{"formula": "SrGdSiN₃", "sg": "P2₁", "xc": "ML-DFT-r2SCAN", "remark": "without LO-TO splitting", "highest phonon wavenumber at q = 0 (without LO–TO splitting) [cm^-1]": 913}
{"formula": "Sc₅NS₄", "sg": "I4/mmm", "xc": "ML-DFT-r2SCAN", "remark": "without LO-TO splitting", "highest phonon wavenumber at q = 0 (without LO–TO splitting) [cm^-1]": 482}
{"formula": "Mg₆TlCo₃B₂O₉F₉", "sg": "P6₃/m", "xc": "ML-r²SCAN+U", "remark": "without LO-TO splitting", "highest phonon wavenumber at q = 0 (without LO–TO splitting) [cm^-1]": 1216}
{"formula": "MgTi₂O₄", "sg": "Cmcm", "xc": "ML-PBEsol+U", "remark": "without LO-TO splitting", "highest phonon wavenumber at q = 0 (without LO–TO splitting) [cm^-1]": 670}
{"formula": "KGa3", "sg": "I-4m2", "xc": "ML-DFT-r2SCAN", "remark": "without LO-TO splitting", "highest phonon wavenumber at q = 0 (without LO–TO splitting) [cm^-1]": 271}
{"formula": "Na₅YMo₄O₁₆", "sg": "I4₁/a", "xc": "ML-DFT-r2SCAN", "remark": "without LO-TO splitting", "highest phonon wavenumber at q = 0 (without LO–TO splitting) [cm^-1]": 944}
{"formula": "CaV2Hg2O8", "sg": "C2/c", "xc": "ML-r²SCANh", "remark": "without LO-TO splitting", "highest phonon wavenumber at q = 0 (without LO–TO splitting) [cm^-1]": 918}
{"formula": "LaRhMn2", "sg": "Cmcm", "xc": "ML-DFT-r2SCAN", "remark": "without LO-TO splitting", "highest phonon wavenumber at q = 0 (without LO–TO splitting) [cm^-1]": 217}
{"formula": "Ag₆Te₂SeO₁₂", "sg": "P1", "xc": "ML-DFT-r2SCAN", "remark": "without LO-TO splitting", "highest phonon wavenumber at q = 0 (without LO–TO splitting) [cm^-1]": 814}
{"formula": "Ba3Al2N2", "sg": "P21/m", "xc": "ML-r²SCAN+rVV10", "remark": "without LO-TO splitting", "highest phonon wavenumber at q = 0 (without LO–TO splitting) [cm^-1]": 683}
{"formula": "TiWSe2S2", "sg": "P-1", "xc": "ML-r²SCAN+rVV10", "remark": "without LO-TO splitting", "highest phonon wavenumber at q = 0 (without LO–TO splitting) [cm^-1]": 408}
{"formula": "Ca₄BeS₅", "sg": "I4̄", "xc": "ML-DFT-HSE06", "remark": "without LO-TO splitting", "highest phonon wavenumber at q = 0 (without LO–TO splitting) [cm^-1]": 464}
{"formula": "spinel CaFe₂O₄", "xc": "ML-r²SCAN+U", "remark": "without LO-TO splitting", "highest phonon wavenumber at q = 0 (without LO–TO splitting) [cm^-1]": 646}
{"formula": "CsKPdSe₂", "sg": "Amm2", "xc": "ML-r²SCAN+rVV10", "remark": "without LO-TO splitting", "highest phonon wavenumber at q = 0 (without LO–TO splitting) [cm^-1]": 242}
{"formula": "Cs2MnF6", "sg": "P63mc", "xc": "ML-r²SCAN+U", "remark": "without LO-TO splitting", "highest phonon wavenumber at q = 0 (without LO–TO splitting) [cm^-1]": 645}
{"formula": "La3Ge2Te7AsSe", "sg": "Pmc21", "xc": "ML-r²SCAN+rVV10", "remark": "without LO-TO splitting", "highest phonon wavenumber at q = 0 (without LO–TO splitting) [cm^-1]": 221}
{"formula": "La₃CrGaGe₂Te₃S₇", "sg": "P1̄", "xc": "ML-r²SCAN+rVV10", "remark": "without LO-TO splitting", "highest phonon wavenumber at q = 0 (without LO–TO splitting) [cm^-1]": 384}
{"formula": "Ca4SeO3", "sg": "P2/c", "xc": "ML-DFT-r2SCAN", "remark": "without LO-TO splitting", "highest phonon wavenumber at q = 0 (without LO–TO splitting) [cm^-1]": 454}
{"formula": "Rb₂Li₄Co₂O₅", "sg": "P4₂/mnm", "xc": "ML-r²SCAN+U", "remark": "without LO-TO splitting", "highest phonon wavenumber at q = 0 (without LO–TO splitting) [cm^-1]": 706}
{"formula": "LaGeP4", "sg": "P21/m", "xc": "ML-DFT-r2SCAN", "remark": "without LO-TO splitting", "highest phonon wavenumber at q = 0 (without LO–TO splitting) [cm^-1]": 459}
{"formula": "Cs₂AgLuF₆", "sg": "I4/m", "xc": "ML-DFT-HSE06", "remark": "without LO-TO splitting", "highest phonon wavenumber at q = 0 (without LO–TO splitting) [cm^-1]": 493}
{"formula": "YTe₇C₃Se₁₄N₁₉", "sg": "C2/m", "xc": "ML-r²SCAN+rVV10", "remark": "without LO-TO splitting", "highest phonon wavenumber at q = 0 (without LO–TO splitting) [cm^-1]": 2270}
{"formula": "In(SH)₃", "sg": "P2₁2₁2₁", "xc": "ML-DFT-r2SCAN", "remark": "without LO-TO splitting", "highest phonon wavenumber at q = 0 (without LO–TO splitting) [cm^-1]": 2681}
{"formula": "ZnC2O4·2H2O", "sg": "C2/c", "xc": "ML-r²SCAN+U+rVV10", "remark": "without LO-TO splitting", "highest phonon wavenumber at q = 0 (without LO–TO splitting) [cm^-1]": 3596}